tetragonal AuPd<sub>4</sub>Sb<sub>3</sub> (P4/mmm, #123) by ML-DFT-r2SCAN → absorption cross section per particle volume (C<sub>abs</sub>/V) for a small sphere immersed in water, 400 to 700 nm 19.9 μm²/μm³
hexagonal Hf<sub>2</sub>TiW<sub>3</sub> (P6<sub>3</sub>/mmc, #194) by ML-DFT-r2SCAN → absorption cross section per particle volume (C<sub>abs</sub>/V) for a small sphere immersed in water, 400 to 700 nm 10.6 μm²/μm³
cubic In<sub>4</sub>Pd<sub>4</sub>Sr<sub>3</sub> (I-43m, #217) by ML-DFT-r2SCAN → absorption cross section per particle volume (C<sub>abs</sub>/V) for a small sphere immersed in water, 400 to 700 nm 29.4 μm²/μm³
Sc2LiIrZn4 (Amm2) by ML-DFT-r2SCAN → absorption cross section per particle volume (C<sub>abs</sub>/V) for a small sphere immersed in water, 400 to 700 nm 19.2 μm²/μm³